Estimated by a model fitted to DFT

ML-predicted r²SCAN+rVV10 gives P63/mmc Re(0001) on R32 Ni3S2(10-11) a work of separation of 2.92 J/m².

ML-predicted r²SCAN+rVV10 predicts that Cu₃Au(110)/Cr₅B₃(101) has a work of separation of 3.89 J/m².

ML-predicted r²SCAN+rVV10 gives P63/mmc Hf(10-11) on Fm-3m Rh(111) a work of separation of 5.58 J/m².

ML-predicted r²SCAN+rVV10 predicts that titanium disilicide (001) [Cmcm]/indium phosphide (110) (remark: this method failed a lab check: work of separation) has a work of separation of 1.22 J/m².

ML-predicted r²SCAN+rVV10 gives diplatinum silicide (101)/ThCu₂P₂(10-11) (remark: this method failed a lab check: work of separation) a work of separation of 2.05 J/m².

ML-predicted r²SCAN+rVV10 predicts that ThRh₃(110)/HfRu(110) has a work of separation of 4.72 J/m².

ML-predicted r²SCAN+rVV10 gives the titanium aluminide (101)/MnP-structured nickel germanide (210) interface (remark: this method has passed no lab check, and failed one on pairs that react) a work of separation of 2.81 J/m².

ML-predicted r²SCAN+rVV10 gives platinum diphosphide (100)/zinc selenide (110) a work of separation of 0.91 J/m².

ML-predicted r²SCAN+rVV10 predicts that Pt₂Ge(11-21)/Ta₂Ni(211) has a work of separation of 4.68 J/m².

ML-predicted r²SCAN+rVV10 predicts that vanadium(111)/cubic lanthanum aluminate (110) (remark: this method failed a lab check: work of separation) has a work of separation of 2.25 J/m².

ML-predicted r²SCAN+rVV10 predicts that Ti₂InN(0001)/orthorhombic bismuth vanadate (010) (remark: this method failed a lab check: work of separation) has a work of separation of 3.91 J/m².

ML-predicted r²SCAN+rVV10 predicts that lanthanum dihydride (110)/Hf₅Si₃(10-11) has a work of separation of 1.81 J/m².